Predictions of a model fitted to DFT for possibly hypothetical materials.

We ran ML-r2SCAN+rVV10 on ML MoSi2N4 on a TiS2 electrode and found that its unrelaxed work of separation is 0.29 J/m².

When the (100) surface of Cr2VBO6 (Pna21) is calculated with ML-DFT (r2SCAN), the ionization potential is 4.84 eV.

We ran ML-r2SCAN+rVV10 on melt-quenched amorphous silicon-antimony-boron-selenium (27 at.% Si, 24 at.% Sb, 12 at.% B and 37 at.% Se) (remark: a learned potential made the glass) and found that its Young's modulus is 31.8 GPa.

When Ti3Ni2Al (Pmc21) is calculated with ML-DFT (r2SCAN), the shear modulus is 55 GPa.

When KRb2AsF6 (No. 225) is calculated with ML-hybrid DFT (HSE06), the estimated band gap is 5.86 eV.

We ran ML-DFT (r2SCAN) on Ga2Ca6Sb2Se5 (No. 194) and found that its electronic permittivity by r2SCAN is 7.81.

We ran ML-r2SCAN+rVV10 on bilayer Cr3Se4 (remark: this method failed a lab check) and found that its work of separation is 0.368 J/m².

We ran an ML model of a dielectric-dependent hybrid + SOC on the SrSn0.25Zr0.75O3/KTaO3 interface, coherently strained to (001)-oriented KNbO3 (remark: this method failed a lab check) and found that its electron barrier from the first layer into the second is -2.31 eV.

We ran ML-DFT (r2SCAN) on melt-quenched amorphous La-Hf-Nb-Bi-O (cation ratio La:Hf:Nb:Bi = 58:19:16:7) (remark: a learned potential made the glass) and found that its static dielectric constant is 24.2.

We ran ML-r2SCAN+rVV10 on CdHCl3 (No. 11) and found that its bulk modulus is 17.2 GPa.

We ran ML-DFT (r2SCAN) on Li3YIn4 (Im-3m) and found that its bulk modulus is 43.8 GPa.

When In0.375Ga0.625As0.875Sb0.125/In0.25Al0.625Ga0.125As0.375P0.625 on InP(001) is calculated with ML-HSE06 + SOC (remark: this method failed a lab check), the hole barrier from the first layer into the second is 0.54 eV.